Estimates for ideal, clean interfaces

Y2Ge2O7(001) on Sr4P2O(001); ML-predicted r2SCAN+rVV10; work of separation: 1.27 J/m²
ErMg(110) on Fe2B(211); ML-predicted r2SCAN+rVV10; work of separation: 3.2 J/m²
P-6m2 WN(10-10) on Fm-3m NaCl(100); ML-predicted r2SCAN+rVV10 (remark: this method failed a lab check: work of separation); work of separation: 0.24 J/m²
In(101) on RbLuS2(0001); ML-predicted r2SCAN+rVV10 (remark: this method failed a lab check: work of separation); work of separation: 0.26 J/m²